Estimates for ideal, clean interfaces

Formula & Method & Interfacial work of separation [J m⁻²] \\
\hline
Pd$_7$Se$_4$(110) (P2$_1$2$_1$2) deposited on Mg(10$\bar{1}$0) (P6$_3$/mmc) & ML-predicted r²SCAN+rVV10 & 2.69 \\
P63/mmc Hf2S(10-12) on P63/mmc Zr(10-10) & ML-predicted r²SCAN+rVV10 & 3.48 \\